Estimated by a model fitted to DFT

| Compound | Space group | System | Method | Result |
|---|---|---|---|---|
| baddeleyite-type HfO2 | - | first-neighbour pair formed by substitutional W on the Hf site and a single Hf interstitial | ML-estimated HSE06 | fixed-charge binding energy for W_Hf(0) + Hf_i(+3) → W_Hf–Hf_i(+3) 1.01 eV |
| bixbyite In2O3 | - | I-on-O substitution next to S substituting for O | estimated HSE06 | binding energy at E_F = mid-gap -0.12 eV |
| 4H-SiC | - | N occupying one C site and La occupying one C site side by side | ML-HSE06 | binding energy (positive if they attract) (La_C(+1) + N_C(+1) → La_C–N_C(+2)) 0.43 eV |
| wurtzite GaN | P63mc | complex of Cl at an interstitial site and C at a site normally held by N at nearest-neighbour separation | surrogate HSE06 | reaction energy gain for C_N(+1) + Cl_i(+1) → C_N–Cl_i(+2) 1.06 eV |